Predictions of a model fitted to DFT for possibly hypothetical materials (not calculations).

According to ML-r²SCAN, Hf1 Nb2 Os2 Ta2 W12 (Cmmm, #65) has an unscreened plasma frequency of 4.9 eV.
At the ML-r²SCAN level, N12 Na1 Si6 Ta1 W2 (P21, #4) (temperature: 300) shows a r2SCAN-BTE orientationally averaged lattice thermal conductivity at 300 K in the isotopically pure limit of 51 W m-1 K-1.
At the ML-HSE level, Fe4 Ir3 La1 O12 (C2/m, #12) shows a high-frequency dielectric constant ε_∞ of 7.1.
At the ML-r²SCAN level, LaZrFe2 (P2/m) shows a ΔE_f of 0.1 eV/atom.
According to ML-RPBE, Cu1 Ni1 Sc2 (122) (Amm2, #38) has a ΔE_N (RPBE) of -1.5 eV.
According to ML-r2SCAN+rVV10 with HSE06 band edges, Cr (110) in contact with orthorhombic perovskite-structured SrHfO3 (001) has a φ_Bn of 1.3 eV.
According to ML-r2SCAN with HSE06's shift, glassy Si0.63Zr0.27Mg0.1O1.9 (remark: a learned potential made the glass; this method failed a lab check) has a predicted Tauc gap of 5.8 eV.
At the ML-r²SCAN level, glassy Ga32Ge33Se35 (remark: a learned potential made the glass) shows a DC dielectric constant of 17.
At the ML-r²SCAN level, Ag4 Au8 Ga1 (Pmm2, #25) shows a bulk modulus B_0 of 125 GPa.
According to ML-r2SCAN+rVV10, glassy BiBOxNy (Bi:B = 90:10, O:N = 73:27) (remark: a learned potential made the glass) has a density of 7.8 g/cm^3.
At the ML-r2SCAN+rVV10 with HSE06 band edges level, the Mo (110)–monolayer ZrS2 interface (remark: this method failed a lab check) shows a φ_Bn of 0.6 eV.
According to ML-r²SCAN, Ni1 Sc5 Zn4 (P4/mmm, #123) has a bulk modulus B_0 of 87 GPa.